Properties predicted by machine learning for materials that may not exist:

With ML-HSE06 + spin-orbit coupling, we obtain for AlAs0.8125P0.1875/In0.8125Al0.1875P on GaAs(110) (remark: this method failed a lab check) an electron barrier from the first layer into the second of 0.03 eV. With ML-RPBE, we obtain for the (012) surface plane of La2Pt3In [Pmm2] an adsorption energy of N by RPBE of 0.03 eV. Calculations on Fm-3m GeTe(111) on I-42d AgGaS2(101) with ML-r2SCAN+rVV10 with HSE06 band edges yield a valence offset (film less substrate) of 1.45 eV. With ML-DD-r2SCANH with spin-orbit coupling, we obtain for Sn6Ge5 [R-3c] a predicted band gap of 0.49 eV.